Surrogate-model predictions

| Formula | Method | Remark | Result |
|---|---|---|---|
| YF$_3$(001)–NiAl(110) interface | ML-predicted r²SCAN+rVV10 | this method failed a lab check: a work of adhesion's change between two substrates | ideal work of separation (W$_{sep}$) 0.64 J/m² |
| P-4m2 InGaSb2(100) [zincblende (110)] on Pm-3m LaAlO3(110) | ML-predicted r²SCAN+rVV10 | - | separation work 0.82 J/m² |
| Si-ended Mo$_5$Si$_3$(110)–Pd(111) interface | ML-predicted r²SCAN+rVV10 | this method has passed no lab check, and failed one on pairs that react | ideal work of separation (W$_{sep}$) 4.2 J/m² |
| ZrIr$_3$(100) (Pm-3m)/KYS$_2$(10-14) (R-3m) interface | ML-predicted r²SCAN+rVV10 | this method failed a lab check: work of separation | separation work 1.7 J/m² |
| LaCu$_2$(10-11) (P6/mmm)/YSi(111) (Cmcm) interface | ML-predicted r²SCAN+rVV10 | - | separation work 1.95 J/m² |
| SrCl$_2$(111) (Fm-3m)/NaH(100) (Fm-3m) interface | ML-predicted r²SCAN+rVV10 | - | separation work 0.18 J/m² |
| TiRe(110) (Pm-3m)/Bi(0001) (R-3m) interface | ML-predicted r²SCAN+rVV10 | - | separation work 2.18 J/m² |
| ScGe(010) (Cmcm)/PtSn$_2$(110) (Fm-3m) interface | ML-predicted r²SCAN+rVV10 | - | separation work 1.61 J/m² |
| Pt(111) (Fm-3m)/ScPt(111) (Pm-3m) interface | ML-predicted r²SCAN+rVV10 | - | separation work 4.02 J/m² |
| Ta$_2$C(10-10) (P-3m1)/ScSe(100) (Fm-3m) interface | ML-predicted r²SCAN+rVV10 | - | separation work 2.85 J/m² |
| TaP(001) (I4$_1$md)/BAs(110) (F-43m) interface | ML-predicted r²SCAN+rVV10 | this method failed a lab check: work of separation | separation work 3.87 J/m² |
| I4/mmm In(110) on I41/a CaMoO4(001) | ML-predicted r²SCAN+rVV10 | this method failed a lab check: work of separation | separation work 0.39 J/m² |
| Fm-3m Pd(100) on R-3m CsICl2(01-12) | ML-predicted r²SCAN+rVV10 | this method failed a lab check: work of separation | separation work 1 J/m² |
| I4/mmm TiGa3(112) on Pm-3m ErMg(100) | ML-predicted r²SCAN+rVV10 | - | separation work 2.75 J/m² |
| HfB$_{12}$(111) (Fm-3m)/Fe$_2$O$_3$(0001) (R-3c) interface | ML-predicted r²SCAN+rVV10 | this method failed a lab check: work of separation | separation work 2.29 J/m² |
| PdCoO$_2$(01-12) (R-3m)/Sr$_3$P$_4$(010) (Fdd2) interface | ML-predicted r²SCAN+rVV10 | this method failed a lab check: work of separation | separation work 1.31 J/m² |
| CoAl$_2$O$_4$(100) (Fd-3m)/KZnF$_3$(100) (Pm-3m) interface | ML-predicted r²SCAN+rVV10 | - | separation work 2.15 J/m² |
| Ti$_3$InN(100) (Pm-3m)/GeTe(111) (Fm-3m) interface | ML-predicted r²SCAN+rVV10 | this method failed a lab check: work of separation | separation work 2.13 J/m² |
| Nb$_2$GaC(0001) (P6$_3$/mmc)/Al(110) (Fm-3m) interface | ML-predicted r²SCAN+rVV10 | - | separation work 3.7 J/m² |
| Fm-3m MgS(100) on P-43m Cu3NbSe4(100) | ML-predicted r²SCAN+rVV10 | - | separation work 0.55 J/m² |
| SrF$_2$(111) (Fm-3m)/KSmS$_2$(0001) (R-3m) interface | ML-predicted r²SCAN+rVV10 | - | separation work 0.22 J/m² |
| LaRh(001) (Cmcm)/SnSe$_2$(0001) (P-3m1) interface | ML-predicted r²SCAN+rVV10 | this method failed a lab check: work of separation | separation work 2.37 J/m² |
| TlAlF$_4$(001) (P4/mmm)/HfZrO$_4$(001) (P-1) [baddeleyite (001)] interface | ML-predicted r²SCAN+rVV10 | - | separation work 0.45 J/m² |
| Sr(0001) (P6$_3$/mmc)/Fe(110) (Im-3m) interface | ML-predicted r²SCAN+rVV10 | - | separation work 2.25 J/m² |
| FeSn(0001) (P6/mmm)/TaB$_2$(0001) (P6/mmm) interface | ML-predicted r²SCAN+rVV10 | - | separation work 4.75 J/m² |
| W$_2$B(101) (I4/mcm)/BaF$_2$(110) (Fm-3m) interface | ML-predicted r²SCAN+rVV10 | this method failed a lab check: work of separation | separation work 0.95 J/m² |
| I-42d ZnSnSb2(110) on F-43m CdTe(110) | ML-predicted r²SCAN+rVV10 | - | separation work 0.92 J/m² |
| Im-3m Li(110) on Pnma HfSi(001) | ML-predicted r²SCAN+rVV10 | - | separation work 1.97 J/m² |
| YbHg(110) (Pm-3m)/CoPt(101) (P4/mmm) interface | ML-predicted r²SCAN+rVV10 | - | separation work 2.87 J/m² |
| Ag$_2$F(01-11) (P-3m1)/In(101) (I4/mmm) interface | ML-predicted r²SCAN+rVV10 | - | separation work 1.33 J/m² |
| HoTl(100) (Pm-3m)/NiSb(10-11) (P6$_3$/mmc) interface | ML-predicted r²SCAN+rVV10 | - | separation work 3.26 J/m² |
| P-3m1 CaZn2P2(10-11) on I4/mmm OsAl2(110) | ML-predicted r²SCAN+rVV10 | - | separation work 1.49 J/m² |